Surrogate-model predictions

formula  symmetry  system  method  result
β-Ga2O3  C2/m  Li on Ga's site next to interstitial Ga  surrogate HSE06 hybrid DFT  Eb (energy cost of separating the pair) for Fermi energy at the conduction band edge 2.92 eV
4H-silicon carbide  P63mc  defect pair of H in an interstitial position and a Pt dopant on a Si site  ML-predicted HSE06 hybrid DFT  Eb (energy cost of separating the pair) for Pt_{Si} (q = -2) + H_{i} (q = -1) -> (Pt_{Si}-H_{i}) (q = -3) 0.52 eV
theta-alumina  -  defect pair of a Sc dopant on an Al site and an Ag dopant on an Al site  surrogate HSE06 hybrid DFT  Eb (energy cost of separating the pair) for Fermi energy at the conduction band edge 0.14 eV
monoclinic hafnium oxide  -  defect pair of N in an interstitial position and an As dopant on an O site  estimated HSE06 hybrid DFT  Eb (energy cost of separating the pair) for As_{O} (q = +5) + N_{i} (q = +2) -> (As_{O}-N_{i}) (q = +7) -0.94 eV
diamond cubic Si  Fd-3m  Ag on Si's site next to Se on Si's site  ML-estimated HSE06 hybrid DFT  Eb (energy cost of separating the pair) for Ag_{Si} (q = 0) + Se_{Si} (q = +1) -> (Ag_{Si}-Se_{Si}) (q = +1) 1.76 eV